Estimates, from a fitted model

# ML-estimated band gap [eV]; ML-estimated heat of formation [eV/atom]; ML-estimated bulk modulus [gigapascals]; ML-estimated shear modulus [gigapascals]
Ca<sub>1.8</sub>Eu<sub>0.2</sub>B<sub>2</sub>O<sub>5</sub> is 3.9 -3.2 93 41.6
Gd<sub>2</sub>BiCl<sub>7</sub>O<sub>25</sub> is 5.6 -0.76 32.8 14.4
Zn<sub>0.06</sub>Ba<sub>0.94</sub>TiSeS<sub>2</sub> is 0.39 -1.8 55 25.9
Zn<sub>2.2</sub>Cd<sub>0.8</sub>P<sub>2</sub> is 1.1 -0.31 69 31.6
Be<sub>3</sub>P<sub>2</sub> is 1.6 -0.49 98 75
Ti<sub>1.9</sub>Nd<sub>0.1</sub>CrO<sub>5</sub> is 1.2 -3.0 182 90
CdSe<sub>0.98</sub>S<sub>0.02</sub> is 1.7 -0.73 53 15.6
SiAs<sub>0.94</sub>Te<sub>0.06</sub> is 1.5 -0.17 37.4 24.9
Zr<sub>1.9</sub>Mo<sub>0.1</sub>SN<sub>2</sub> is 2.7 -1.9 171 84
tetragonal TlB<sub>3</sub>P<sub>2</sub>S<sub>10</sub> (I4<sub>1</sub>/a) is 3.1 -0.44 18.7 11.0
LaCu<sub>2</sub>SiSe<sub>4</sub> is 2.2 -1.0 60 26.4
monoclinic Cs<sub>3</sub>BSb<sub>2</sub> (C2/c) is 1.7 -0.40 11.9 5.6
MgCd<sub>2</sub>Br<sub>6</sub> is 4.7 -1.3 22.1 10.5
Rb<sub>2</sub>Sn(AsSe<sub>3</sub>)<sub>2</sub> is 1.5 -0.62 19.8 10.5
Na<sub>0.01</sub>K<sub>0.99</sub>Ca<sub>2</sub>Nb<sub>3</sub>O<sub>10</sub> is 3.5 -3.0 96 55
K4I4Si19 is 1.7 -0.28 38.8 22.4
NaTaY0.0076O2.97Te0.03 is 3.8 -2.9 166 93
Al0.69In0.31P is 2.4 -0.62 81 42.4
PrMgAsO is 2.0 -2.2 81 49.2
tetragonal Si<sub>0.3</sub>Ti<sub>0.7</sub>O<sub>2</sub> (P4<sub>3</sub>2<sub>1</sub>2) is 3.4 -3.2 122 71
Zr0.85Ti0.15Mo2O8 is 3.1 -2.4 63 31.6
BaCu<sub>2</sub>Ge<sub>0.9</sub>Si<sub>0.1</sub>S<sub>4</sub> is 2.6 -1.0 66 29.7
Al0.02TlGa0.98Te2 is 1.0 -0.42 22.5 14.4
Ba<sub>3</sub>Ti<sub>2</sub>Se<sub>7</sub> is 0.33 -1.8 47.0 20.9